According to ML-r²SCAN, ErAl₂Si in Pnma, #62 has a largest principal plasma frequency of 4.32 eV.